Source of all values: a machine-learned model estimating the named method's output, not calculations or measurements. Some random noise has been added.

Evaluating the E_bind for neutral defects (positive means attraction) for the Bi-Na pair (Bi_P–Na_i) in gallium phosphide (GaP) with ML-HSE06 hybrid DFT gives 0.1 eV.
The E_bind (neutral defects, positive means attraction) obtained with ML-HSE06 hybrid DFT for Pt on Ge's site next to interstitial Na in zinc-blende SiGe (F-43m, an ordered alloy) is 1.55 eV.
Property: pairing energy (neutral defects, energy released on pairing); system: P_Si-Ag_Si in zinc-blende GeSi (an ordered alloy); ML-HSE06 hybrid DFT value: 1.3 eV.
Applied to a pair made of a gold substitutional on gallium and hydrogen in an interstitial position in gallium(III) antimonide-I, ML-HSE06 hybrid DFT gives the complex binding energy (energy cost of separating the pair) for neutral pair from neutral constituents as 0.9 eV.
For rhodium(111) on Si-terminated lanthanum oxyorthosilicate (010) with 0.70 ML of F where the two meet (remark: not checked against measurements), ML-r2SCAN meta-GGA gives the interfacial work of separation as 0.97 J m-2.
For interstitial Au next to interstitial Fe in rutile SnO2 (P42/mnm), the ML-HSE06 hybrid DFT E$_{bind}$ (neutral pair from neutral constituents, positive means attraction) is about 1.20 eV.
We report the ML-r2SCAN meta-GGA relaxed film-substrate work of separation for tantalum(110) bonded to barium oxide (110) with 10.5 atoms/nm² of H in between (remark: not checked against measurements) as 0.8 J m-2.
What does ML-r2SCAN meta-GGA give for the segregation energy of the a-Tb2O3/silicon(001) heterointerface hosting the Mo interstitial (remark: an idealized interface; a learned potential made the glass)? about -0.7 eV.
The ML-HSE06 hybrid DFT number for the complex binding energy (neutral pair from neutral constituents, > 0 is attractive) of Cu on Ge's site next to interstitial Sc in zinc-blende SiGe (F-43m, an ordered alloy) is about 2.6 eV.
The ML-r2SCAN meta-GGA prediction for the relaxed work of separation (impurity left on the energetically preferred surface) of the indium(101)/ruthenium diboride (210) boundary decorated with H impurities at 2.6e14 cm⁻² (remark: not checked against measurements) is 1.51 J m-2.
In the case of an extra Cu atom on the monolayer and H at a site normally held by Mo in adjacent positions in the 1L-MoTe2 lattice, the neutral-state binding energy from ML-HSE06 hybrid DFT is 2.42 eV.
